{"compound": "NiAu2Sb6", "space_group": "P-31m", "method": "ML-r²SCAN+rVV10", "plasma frequency [eV]": 4.7}
{"compound": "FeB4 on an AlP (001) substrate", "method": "ML-r²SCAN with HSE06 band edges", "remark": "this method failed a lab check", "electron barrier [eV]": 0.6}